NiInPt$_5$ in P4/mmm; ML-r²SCAN; shear modulus G 70 GPa